Output of a DFT surrogate (not calculations)

Td-MoTe2/single-layer WSi2N4 was studied in ML-r2SCAN+rVV10 with HSE06 band edges (remark: this method failed a lab check), where its Φ_Bn equals 1.68 eV.
Within ML-r2SCAN+rVV10 with HSE06 band edges, Au(111)/single-layer HfS2 (remark: this method failed a lab check) is found to have a Φ_Bn of 0.31 eV.
monolayer WS2 on NiTe2 was studied in ML-r2SCAN+rVV10 with HSE06 band edges (remark: this method failed a lab check), where its Φ_Bn equals 0.84 eV.
Pb(100)/single-layer Sb2Te3 was studied in ML-r2SCAN+rVV10 with HSE06 band edges (remark: this method failed a lab check), where its Φ_Bn equals -0.22 eV.
Rh(110)/single-layer BiOBr was studied in ML-r2SCAN+rVV10 with HSE06 band edges (remark: this method failed a lab check), where its Φ_Bn equals -0.42 eV.
monolayer ZrS3 on WSi2(110) was studied in ML-r2SCAN+rVV10 with HSE06 band edges (remark: this method failed a lab check), where its Φ_Bn equals 0.10 eV.
Within ML-r2SCAN+rVV10 with HSE06 band edges, Td-WTe2/single-layer SnO (remark: this method failed a lab check) is found to have a Φ_Bn of 2.48 eV.
Within ML-r2SCAN+rVV10 with HSE06 band edges, Cu(100)/single-layer SnO (remark: this method failed a lab check) is found to have a Φ_Bn of 1.59 eV.
Mo(110)/single-layer α-In2Se3 (octahedral In down) was studied in ML-r2SCAN+rVV10 with HSE06 band edges (remark: this method failed a lab check), where its Φ_Bn equals 0.19 eV.
Au(111)/single-layer SnSe2 was studied in ML-r2SCAN+rVV10 with HSE06 band edges (remark: this method failed a lab check), where its Φ_Bn equals 0.04 eV.
Within ML-r2SCAN+rVV10 with HSE06 band edges, Au(100)/single-layer BiOCl (remark: this method failed a lab check) is found to have a Φ_Bn of 0.00 eV.
monolayer HfSe2 on Ru(11-20) was studied in ML-r2SCAN+rVV10 with HSE06 band edges (remark: this method failed a lab check), where its Φ_Bn equals 0.40 eV.